an ML model of a dielectric-dependent hybrid+SOC predicts that the junction between KNbO3 and PbTiO3 on a (001) SrTiO3 substrate (remark: this method failed a lab check) has an electron barrier from the first layer into the second of 0.57 eV. an ML model of a dielectric-dependent hybrid+SOC gives the junction between KTaO3 and CaZrxTi1−xO3 (x = 0.75) on a (001) SrTiO3 substrate (remark: this method failed a lab check) an electron barrier from the first layer into the second of 1.15 eV.